Values estimated by a neural network for possibly hypothetical materials (not simulated directly):

Al₅TiV₂ in No. 149 by ML-r2SCAN -> second-order elastic constant C33 247 GPa
MgGe2Sn in P4/mmm by ML-r2SCAN -> second-order elastic constant C33 86 GPa